| Crystal | Space group | Theory | Absorptive part of the interband relative permittivity at 5 eV |
|---|---|---|---|
| Sr3Pd2Pt3 | Cmcm | ML-DFT-r2SCAN | 5.33 |
| Cu3Cd2Si | P4132 | ML-DFT-r2SCAN | 5.73 |
| Mg3Rh4Sb4 | Immm | ML-DFT-r2SCAN | 9.3 |
| Zr4SnGeC2 | P-6m2 | ML-DFT-r2SCAN | 10.1 |
| Ba2AlGa | Amm2 | ML-DFT-r2SCAN | 4.75 |
| Ba2Pd3Ge2 | C2/m | ML-DFT-r2SCAN | 5.57 |
| Y2Sc3Si4 | P21/c | ML-DFT-r2SCAN | 10.0 |
| Cu4YTe4 | I-42m | ML-DFT-r2SCAN | 9.7 |
| Sr2AuSi | Fm-3m | ML-DFT-r2SCAN | 4.73 |
| Sc3Pd2 | P4/mbm | ML-DFT-r2SCAN | 8.17 |
| Nb2Al3Co6Sn3Se2 | I4/mcm | ML-r²SCAN+rVV10 | 9.7 |
| NdZnCo4H7 | F-43m | ML-DFT-r2SCAN | 6.67 |
| CaYZn2 | P4/mmm | ML-DFT-r2SCAN | 4.63 |
| Mg12CuRu3Pt48 | P-6m2 | ML-DFT-r2SCAN | 5.27 |
| HfRh3In4 | I4/mmm | ML-DFT-r2SCAN | 10.0 |
| Nb3Co4Zn | P4/mmm | ML-DFT-r2SCAN | 11.1 |
| DyCoAg5 | P4/mmm | ML-DFT-r2SCAN | 5.36 |
| Ba2ScGa4Si3 | P-4m2 | ML-DFT-r2SCAN | 7.17 |
| InCo2Ni3Sn3Sb | P2 | ML-DFT-r2SCAN | 10.8 |
| Pt2Zr3Al4 | C2/m | ML-DFT-r2SCAN | 10.5 |
| SrY2Sb | Pmmn | ML-r²SCAN+rVV10 | 6.33 |
| Mg3In3PbAu18 | P1 | ML-DFT-r2SCAN | 4.51 |
| Pt2AlSb | P-6m2 | ML-DFT-r2SCAN | 8.5 |
| Zr2AuAl2 | P4/mbm | ML-DFT-r2SCAN | 9.9 |
| Ti2OSi2 | P4/mbm | ML-DFT-r2SCAN | 10.7 |
| Sc2HfRh5B2 | P4/mbm | ML-DFT-r2SCAN | 13.4 |
| Y2LaCu4Ga2 | C2/m | ML-DFT-r2SCAN | 7.41 |
| YScS2 | R3m | ML-DFT-r2SCAN | 5.46 |
| TiV2Ru3 | P4/mmm | ML-DFT-r2SCAN | 12.9 |
| BaLaIn2 | P6mm | ML-DFT-r2SCAN | 5.35 |
| Tl2Pt9Ga16 | Pmmm | ML-DFT-r2SCAN | 7.34 |
| Y4Zr3Au | R-3m | ML-DFT-r2SCAN | 5.62 |